Approximate values from a learned model (not calculations)

When Zr3Zn8Ga [R3m] is calculated with ML-r2SCAN meta-GGA, the B is 111 GPa.

We ran ML-r2SCAN meta-GGA on NiGa2Sb2O7 [R32] and found that its B is 67 GPa.

We ran ML-r²SCAN+rVV10 on C24H34CoN2O10 [No. 2] and found that its B is 15 GPa.

When C16H8O10Sc2 [No. 98] is calculated with ML-r²SCAN+rVV10, the B is 46 GPa.

When N6 Y1 Zr4 [No. 63] is calculated with ML-r2SCAN meta-GGA, the B is 216 GPa.

When In1 La3 S6 [No. 36] is calculated with ML-r²SCAN+rVV10, the B is 62 GPa.

When Mg4 O7 [No. 2] is calculated with ML-r²SCAN+U, the B is 133 GPa.

When Au3B [Pnma] is calculated with ML-r2SCAN meta-GGA, the B is 135 GPa.

We ran ML-r2SCAN meta-GGA on Gd1 Mn1 P1 [No. 62] and found that its B is 87 GPa.

We ran ML-r2SCAN meta-GGA on Ga1 P3 Pd4 Y2 [No. 115] and found that its B is 134 GPa.

When Al4 Co3 La2 Ni10 Si1 [No. 166] is calculated with ML-r2SCAN meta-GGA, the B is 138 GPa.

We ran ML-r2SCAN meta-GGA on AlAgAu2 [P4/mmm] and found that its B is 128 GPa.

We ran ML-r2SCAN meta-GGA on Y6Al2Zn3Co [Pm] and found that its B is 63 GPa.

We ran ML-r2SCAN meta-GGA on Ga1 Ho2 Ir1 O3 Y1 [No. 107] and found that its B is 134 GPa.

We ran ML-r2SCAN meta-GGA on Al3 B1 Ga1 Li1 Ni1 [No. 62] and found that its B is 103 GPa.

When Y8Zn3Ga21Si8 [P4/mmm] is calculated with ML-r2SCAN meta-GGA, the B is 80 GPa.

We ran ML-r2SCAN meta-GGA on Cu2 Ni1 Rh4 Y1 [No. 123] and found that its B is 176 GPa.

When Ga3 Mg2 Rh4 Zn9 [No. 12] is calculated with ML-r2SCAN meta-GGA, the B is 118 GPa.

When Ca2 Cu1 Ni3 Si4 [No. 115] is calculated with ML-r2SCAN meta-GGA, the B is 116 GPa.

When Ba2 Ga1 Ge3 Mg4 [No. 115] is calculated with ML-r2SCAN meta-GGA, the B is 45 GPa.

We ran ML-r2SCAN meta-GGA on Al1 In1 N1 S1 Y6 [No. 47] and found that its B is 74 GPa.

When Cs2 H6 O6 Pt1 [No. 147] is calculated with ML-r²SCAN+rVV10, the B is 28 GPa.

When Hf4InC3 [P2/c] is calculated with ML-r2SCAN meta-GGA, the B is 168 GPa.

We ran ML-r2SCAN meta-GGA on Al1 Co5 Mo6 Sc5 W1 [No. 115] and found that its B is 152 GPa.

We ran ML-r2SCAN meta-GGA on LaPd2Cu3 [P6/mmm] and found that its B is 124 GPa.

We ran ML-r2SCAN meta-GGA on Ca2PtGa2 [C2/m] and found that its B is 56 GPa.

When Ti3Ir3Pt2 [R3m] is calculated with ML-r2SCAN meta-GGA, the B is 252 GPa.

When Au4 Cu2 Zr3 [No. 25] is calculated with ML-r2SCAN meta-GGA, the B is 148 GPa.

We ran ML-r2SCAN meta-GGA on Ba1 Ca1 O6 Sr1 Zr1 [No. 14] and found that its B is 109 GPa.

We ran ML-r2SCAN meta-GGA on B4 Mn4 Tb1 [No. 86] and found that its B is 150 GPa.

When Hf3 Sb1 [No. 82] is calculated with ML-r2SCAN meta-GGA, the B is 124 GPa.

When Cu5 Fe1 Ga4 [No. 123] is calculated with ML-r2SCAN meta-GGA, the B is 133 GPa.